Rough figures, taken from calculations and perturbed at random.

Modelling the H interstitial at the interface between Ge and the Si(001) substrate (1.69×10¹⁴/cm²) with approximate DFT-HSE06, one finds that the partition energy (inside Ge less inside Si) is 0.13 eV.
Evaluating the lowest energy found relative to the nearest pair (charge 0, 3.23 Å apart) for the complex formed by a cadmium-for-gallium substitution and an oxygen-for-nitrogen substitution in GaN (gallium(III) nitride) with approximate DFT-r2SCAN gives about 0.49 eV.
Note on a bilayer with Mo0.25W0.75Te2 on top of BiOBr (remark: unreliable, as it has next to no gap): electron barrier from the lower sheet into the upper with approximate r2SCAN+rVV10 with HSE06 band edges is 1.7 eV.
Entry for the Al-doped a-Zr0.50Si0.50/Si contact (sample 1, dopant on Si site 3 in plane 2, with 4 Si neighbors): approximate HSE06 + spin-orbit coupling segregation energy from the bulk = -0.56 eV.
In approximate DFT-HSE06, the metastable transition level above valence band (0/-1) associated with Ba on Hf's site next to S on O's site in monoclinic HfO2 (P21/c) is 3.15 eV.
This section concerns the complex formed by a carbon-for-aluminum substitution and a titanium-for-aluminum substitution in sapphire (aluminium oxide) (remark: C_Al–Ti_Al(0) has rearranged away from the named sites), whose binding energy (positive if they attract) (between neutral defects) in approximate DFT-HSE06 is about 1.4 eV.
The approximate DFT-r2SCAN functional places the metastable transition level above valence band (0/-1) for the complex formed by a substitutional carbon atom and fluorine in an interstitial position in Si (silicon) at about -0.09 eV.
For a system consisting of the boron–vacancy pair in diamond (carbon), the approximate DFT-r2SCAN transition level above valence band (+1/0) is -0.17 eV.
For the segregation energy (from the interior of Si0.5Ge0.5) for Si0.5Ge0.5 on (111) Si with Sn substitution for either Ge or Si at the interface (1.95×10¹⁴/cm²) (remark: the alloy is an ordered stand-in), the approximate DFT-r2SCAN value is about -0.03 eV.
For the complex formed by a lithium-for-zinc substitution and a gallium-site vacancy in InGaZnO4 (IGZO) (P2/m, atomically ordered alloy) (remark: Li_Zn–v_Ga(0) can rearrange into a lower defect; Li_Zn–v_Ga can rearrange into a lower defect; the host may rearrange around v_Ga(0); v_Ga can rearrange into a lower defect), the approximate DFT-HSE06 binding energy (positive if they attract) (between neutral defects) is about 1.38 eV.
Checked the approximate LDA (VASP, on a learned potential's structure, mesh ang: 32) segregation energy per defect for a Σ11(332) grain boundary in Cu with substitutional S at the loose site and got about -0.36 eV.
The approximate DFT-r2SCAN value of the energy relative to the main interface site (as an interstitial, in the interior of Si0.5Ge0.5) for Cl as an interstitial at the interface of Si0.5Ge0.5 on Si(111) (1.95×10¹⁴ per cm²) (remark: the alloy is an ordered stand-in) is about 0.1 eV.
If approximate r2SCAN (Ansatz, on VASP's structure, spin orbit: False) is used for Sn for Si in plane 5 (site 1, with 3 Ge and 1 Si as neighbours) at a contact of amorphous Ti0.50(Si,Ge)0.50 on Si0.5Ge0.5, sample 13, the resulting segregation energy from the bulk is about -0.38 eV.
The approximate DFT-HSE06 number for the transition level below conduction band (+3/+2) of the complex formed by a nitrogen-for-oxygen substitution and an oxygen-site vacancy in monoclinic gallia is about 3.36 eV.
The approximate DFT-r2SCAN prediction for the unrelaxed work of separation of amorphous Al2O3 with a Nb3Ta overlayer (remark: a learned potential made the glass) is about 2.92 J/m².
